Approximate values from a learned model for real and hypothetical materials (not calculations):

At the ML-DFT-r2SCAN level, ordered MgTe<sub>0.75</sub>S<sub>0.25</sub> in Pmn2<sub>1</sub> shows a shear modulus of 14.7 GPa.